Surrogate-model predictions for materials that may not exist (not simulated directly):

formula & space group & functional & result \\
\hline
InSe(0001) [R3m] on a PbI$_{2}$(0001) [P6$_{3}$mc] [4H polytype] substrate & - & ML-r2SCAN+rVV10 with HSE06 band edges & conduction offset (film less substrate) -0.17 eV \\
CdZn$_{2}$F$_{6}$ & P4$_{2}$/mnm & ML-r²SCAN & density 5.22 g/cm³ \\
Mg$_{2}$Ir$_{3}$Ge$_{2}$ & R3m & ML-r²SCAN & states at Fermi level with spin-orbit coupling 0.460 per eV per atom \\
Zn$_{4}$Ti$_{3}$Ge$_{3}$O$_{16}$ & R32 & ML-r2SCAN+rVV10 & highest phonon frequency 853 cm-1 \\